Estimates for ideal, clean interfaces

- ScAuSn(110) grown on Ca3AsN(100): ML-predicted r²SCAN+rVV10 work of separation 1.63 J/m²
- Ta(110) deposited on PbF2(111): ML-predicted r²SCAN+rVV10 (remark: this method failed a lab check: a work of adhesion's change between two substrates) work of separation 1.79 J/m²
- Cmcm V2B3(010) on I-4 ZnIn2Te4(100): ML-predicted r²SCAN+rVV10 (remark: this method failed a lab check: work of separation) work of separation 1.74 J/m²
- Pm-3n Nb3Te(100) on P4/nmm CaHBr(001): ML-predicted r²SCAN+rVV10 (remark: this method failed a lab check: work of separation) work of separation 0.44 J/m²
- Nb3Au(100) grown on Bi2Te2S(0001): ML-predicted r²SCAN+rVV10 (remark: this method failed a lab check: work of separation) work of separation 2.01 J/m²
- SmRh(110) grown on Rb2Se(110): ML-predicted r²SCAN+rVV10 (remark: this method failed a lab check: work of separation) work of separation 0.78 J/m²
- NbB(111) grown on Ag(100): ML-predicted r²SCAN+rVV10 work of separation 2.74 J/m²
- IrGe(001) grown on WN(10-10): ML-predicted r²SCAN+rVV10 work of separation 1.35 J/m²